# Values estimated by a neural network for real and hypothetical materials (not calculations)

We ran ML-DFT-r2SCAN on HfTcRhSn [No. 216] and found that its intraband plasma frequency is 0.71 eV.